Machine-learning estimates, not calculations

1. tetragonal molybdenum dioxide (001)/rhombohedral cadmium cyanamide (01-12) interface: ML-r²SCAN+rVV10 (remark: this method failed a lab check: work of separation) work of separation 1.2 J/m²